However they are worded, all statements below give machine-learned estimates of the named method's results, not calculations or measurements. Some random noise has been added.

For Ag substituting for Si next to one La atom in place of a host Si atom in SiGe, ordered as zinc blende (the real alloy is random), the binding energy (energy released when two neutral defects form a neutral pair) at the ML-HSE06 level of theory is 1.2 eV.
ML-r2SCAN segregation energy (final minus initial energy as the dopant leaves the semiconductor interior for the best interface site) for substitutional As at the boundary between SiGe(110) and a film of Hf5Ge3 (remark: an idealized interface): about -1.2 eV.
Turning to the interface between Co(0001) and ScPO4(100) (zircon structure) containing O at a coverage of 1/3 ML (remark: this method failed a lab check: a work of adhesion's change between two substrates), the ML-r2SCAN+rVV10 interfacial work of separation amounts to about 0.3 J/m2.
For reference, the ML-HSE06 binding energy (separated minus paired, all defects neutral) for the N_O substitutional defect with one Bi atom in place of a host O atom as its nearest neighbour in anatase TiO2 is 2.0 eV.
Q: What is the ML-r2SCAN segregation energy (best interface site versus semiconductor bulk, negative values favour pile-up) for one W atom in an interstitial position at the Si(001) face beneath a layer of amorphous Al2Hf2O7 (remark: an idealized interface; a learned potential made the glass)? A: -0.04 eV.
The ML-r2SCAN+rVV10 relaxed work of separation (cost per unit area of detaching the film, with the impurity on the more favourable face) for the K(110)-on-MoC(10-11) (tungsten carbide structure) interface carrying 1.67 ML of S (remark: this method has passed no lab check, and failed one on pairs that react) is 1.9 J/m2.
